Estimated by a model fitted to DFT

niobium diantimonide (20-1) (C2/m)/V2GaC(0001) (P6_3/mmc) | ML-r2SCAN+rVV10 | work of separation 3.42 J/m²
CaZn2P2(10-11) (P-3m1)/silicon(100) (Fd-3m) | ML-r2SCAN+rVV10 | work of separation 1.16 J/m²
tantalum diboride (10-12) (P6/mmm)/YZn(100) (Pm-3m) | ML-r2SCAN+rVV10 | work of separation 3.66 J/m²
tungsten carbide (10-11) (P-6m2)/manganese phosphorus trisulfide (001) (C2/m) | ML-r2SCAN+rVV10 (remark: this method failed a lab check: work of separation) | work of separation 1.72 J/m²
aluminum(111) (Fm-3m)/Pt2Si3(0001) (P6_3/mmc) | ML-r2SCAN+rVV10 | work of separation 2.6 J/m²
tungsten dioxide (111) covered by iridium(001) | ML-r2SCAN+rVV10 (remark: this method has passed no lab check, and failed one on pairs that react) | work of separation 2.45 J/m²
tin(101) (I4_1/amd)/magnesium cyanamide (11-20) (R-3m) | ML-r2SCAN+rVV10 (remark: this method failed a lab check: work of separation) | work of separation 0.4 J/m²
Nb3Si2(100) (P4/mbm)/Nb3Se4(10-10) (P6_3/m) | ML-r2SCAN+rVV10 | work of separation 2.59 J/m²
trinickel phosphide (110) (I-4)/dititanium carbide (100) (Fd-3m) | ML-r2SCAN+rVV10 | work of separation 3.86 J/m²
LaCuO3(01-12) (R-3c)/gold(100) (Fm-3m) | ML-r2SCAN+rVV10 | work of separation 1.61 J/m²
gold(110) (Fm-3m)/hafnium diboride (11-20) (P6/mmm) | ML-r2SCAN+rVV10 | work of separation 3.11 J/m²
praseodymium oxytelluride (101) (I4/mmm)/dicalcium germanide (001) (Pnma) | ML-r2SCAN+rVV10 | work of separation 0.91 J/m²
dimolybdenum carbide (101) (Pbcn)/niobium diselenide (0001) (P6_3/mmc) | ML-r2SCAN+rVV10 | work of separation 2.39 J/m²
Im-3m Nb(110) on Fdd2 PtF4(010) | ML-r2SCAN+rVV10 (remark: this method failed a lab check: work of separation) | work of separation 6.15 J/m²
Y3Ge4(001) (Cmcm)/GeAsSe(001) (Pnna) | ML-r2SCAN+rVV10 (remark: this method failed a lab check: work of separation) | work of separation 0.84 J/m²
molybdenum monocarbide (11-20) (P-6m2)/titanium trialuminide (112) (I4/mmm) | ML-r2SCAN+rVV10 | work of separation 4.35 J/m²
P63/mmc NbSe2(0001) on P-3m1 CaCd2Sb2(0001) | ML-r2SCAN+rVV10 (remark: this method failed a lab check: work of separation) | work of separation 0.59 J/m²
terbium(0001) (P6_3/mmc)/KYS2(10-14) (R-3m) | ML-r2SCAN+rVV10 (remark: this method failed a lab check: work of separation) | work of separation 0.96 J/m²
TmAu(110) (Pm-3m)/Sr3GeO(100) (Pnma) | ML-r2SCAN+rVV10 (remark: this method failed a lab check: work of separation) | work of separation 1.16 J/m²
LaRu2(111) (Fd-3m)/Li2PdO2(001) (Immm) | ML-r2SCAN+rVV10 (remark: this method failed a lab check: work of separation) | work of separation 1.47 J/m²
Pd3Sn(100) (Pm-3m)/molybdenum dioxide (010) (P2_1/c) | ML-r2SCAN+rVV10 | work of separation 1.38 J/m²
Al-terminated Ta2AlC(0001) covered by calcium(111) | ML-r2SCAN+rVV10 (remark: this method has passed no lab check, and failed one on pairs that react) | work of separation 1.89 J/m²
P4/nmm LaSF(101) on R-3m NaErS2(10-14) | ML-r2SCAN+rVV10 | work of separation 1.06 J/m²
Fm-3m YH2(110) on P6/mmm BaAg5(11-21) | ML-r2SCAN+rVV10 | work of separation 1.53 J/m²
Be(0001) on TaN(110) (rock salt structure) | ML-r2SCAN+rVV10 (remark: this method has passed no lab check, and failed one on pairs that react) | work of separation 3.25 J/m²
Zr5Al3C(10-10) (P6_3/mcm)/chromium tetraboride (100) (Pnnm) | ML-r2SCAN+rVV10 | work of separation 4.77 J/m²
B-terminated scandium diboride (0001) covered by Al3Sc(111) | ML-r2SCAN+rVV10 (remark: this method has passed no lab check, and failed one on pairs that react) | work of separation 4.13 J/m²
Sc5Si3(10-10) (P6_3/mcm)/zinc oxide (11-20) (P6_3mc) | ML-r2SCAN+rVV10 (remark: this method failed a lab check: work of separation) | work of separation 2.72 J/m²
R-3c Zr3O(0001) on Pm-3m Ni3Si(111) | ML-r2SCAN+rVV10 | work of separation 4.59 J/m²
boron subphosphide (10-11) (R-3m)/RbTmO2(10-14) (R-3m) | ML-r2SCAN+rVV10 | work of separation 1.38 J/m²
palladium diarsenide (110) (Pa-3)/strontium zirconate (010) (Pnma) | ML-r2SCAN+rVV10 (remark: this method failed a lab check: work of separation) | work of separation 0.72 J/m²
BaMoO3(100) (Pm-3m)/Pd20Te7(01-12) (R-3) | ML-r2SCAN+rVV10 | work of separation 1.49 J/m²